According to ML-r²SCAN, Sr2InAlO5 [Cmc21] has a hole mass of 4 m_e.
At the ML-HSE level, Tl₂SiSe₃ [#2] shows a predicted band gap of 2.1 eV.
At the ML-r2SCAN with HSE06 band edges level, the point defect N(S) in AgInGeS₄ [#82] (remark: further charges may be stable) shows a transition level above valence band (0/-1) of 1.1 eV.
According to ML-r²SCAN, Mn4GaAl5 [C2/m] has a plasma frequency of 3.1 eV.
At the ML-r²SCAN level, magnesium scandium zinc boride (MgSc₃ZnB) [#191] shows a plasma frequency of 2.6 eV.
At the ML-r2SCAN+rVV10 with HSE06 band edges level, a film of orthorhombic GdScO₃(100) on rhombohedral Ge₄As₂Te₇(0001) (remark: 4f levels left out) shows a valence offset (film less substrate) of -2.5 eV.
At the ML-r2SCAN with HSE06 band edges level, Si on Li's site in Li2ZnGe5 [I-42d] (in the growth that favours it most) (remark: further charges may be stable) shows a formation energy with Fermi level in mid gap of 1.6 eV.
According to ML-r²SCAN, CoFe₁₂Sn₃ intermetallic [#123] has a predicted band gap of 0.0 eV.